Surrogate-model predictions

We ran estimated r2SCAN+rVV10 on cubic AlAs(110) deposited on orthorhombic InGaN₂(100) [wurtzite (11-20)] and found that its work of separation is 1.44 J/m².

We ran estimated r2SCAN+rVV10 on orthorhombic Ni₂Ge(100) deposited on rhombohedral LiPb(101̄1) and found that its work of separation is 1.8 J/m².

We ran estimated r2SCAN+rVV10 on hexagonal LaCu₂(0001) deposited on trigonal La₂O₃(011̄1) (remark: this method failed a lab check: work of separation) and found that its work of separation is 0.98 J/m².

We ran estimated r2SCAN+rVV10 on orthorhombic Hf₃AlN(021) deposited on cubic ScPt₃(110) and found that its work of separation is 5.2 J/m².

When I4/mmm In(101) on Imm2 Cu2SnTe3(101) is calculated with estimated r2SCAN+rVV10, the work of separation is 0.73 J/m².

When Pnma BaCu2S2(001) on R-3m RbTmO2(10-14) is calculated with estimated r2SCAN+rVV10, the work of separation is 1.02 J/m².

When orthorhombic BeAl₂O₄(100) deposited on cubic K₂S(111) is calculated with estimated r2SCAN+rVV10, the work of separation is 1.41 J/m².

When P4/mmm BaNb4O6(100) on Pm-3m LaZn(100) is calculated with estimated r2SCAN+rVV10, the work of separation is 2.34 J/m².

When cubic Co₂FeAl(100) deposited on tetragonal ZrAl₃(001) is calculated with estimated r2SCAN+rVV10, the work of separation is 5.6 J/m².

We ran estimated r2SCAN+rVV10 on cubic YMg(100) deposited on orthorhombic Sc₂Se₃(001) (remark: this method failed a lab check: work of separation) and found that its work of separation is 1.72 J/m².

We ran estimated r2SCAN+rVV10 on R3m BaTiO3(11-20) on I4/m Ba2CaWO6(112) and found that its work of separation is 2.51 J/m².

When hexagonal MoC(101̄0) deposited on W(100) [Im3̄m] is calculated with estimated r2SCAN+rVV10, the work of separation is 6.16 J/m².

When orthorhombic NiB(010) deposited on cubic CdS(110) is calculated with estimated r2SCAN+rVV10 (remark: this method failed a lab check: work of separation), the work of separation is 0.91 J/m².

We ran estimated r2SCAN+rVV10 on Pnnm FeSe2(010) on Pnma LaYO3(001) and found that its work of separation is 0.87 J/m².

When P6/mmm NbAu2(11-20) on Cmcm ScGe(111) is calculated with estimated r2SCAN+rVV10, the work of separation is 2.81 J/m².

When tetragonal W₂B(101) deposited on orthorhombic TaB(111) is calculated with estimated r2SCAN+rVV10, the work of separation is 7.78 J/m².

We ran estimated r2SCAN+rVV10 on Zr(0001) on top of Ti₂N(101) (remark: this method has passed no lab check, and failed one on pairs that react) and found that its work of separation is 3.73 J/m².

We ran estimated r2SCAN+rVV10 on cubic Mo₃Si(110) deposited on cubic Ag(110) and found that its work of separation is 3.3 J/m².

When hexagonal Hf₅Si₃(0001) deposited on rhombohedral NiS(112̄0) is calculated with estimated r2SCAN+rVV10, the work of separation is 3.56 J/m².

We ran estimated r2SCAN+rVV10 on cubic LiI(111) deposited on orthorhombic Ag₂SiO₃(001) and found that its work of separation is 0.99 J/m².

We ran estimated r2SCAN+rVV10 on cubic LiGa(110) deposited on orthorhombic WTe₂(001) and found that its work of separation is 0.56 J/m².

When hexagonal YB₂(112̄0) deposited on tetragonal ZnIn₂Se₄(100) is calculated with estimated r2SCAN+rVV10 (remark: this method failed a lab check: work of separation), the work of separation is 1.44 J/m².

We ran estimated r2SCAN+rVV10 on cubic Fe(110) deposited on tetragonal NbGa₃(101) and found that its work of separation is 3.78 J/m².

We ran estimated r2SCAN+rVV10 on cubic CoSi₂(110) deposited on tetragonal Hf₂Ge(112) and found that its work of separation is 3.81 J/m².